Formula & Symmetry & Method & Plasma frequency ω_p [eV] \\
\hline
RuPdZnSn & Pmmm & ML-r²SCAN & 4.74 \\
AgMgScY & P4mm, tetragonal & ML-r²SCAN & 3.43 \\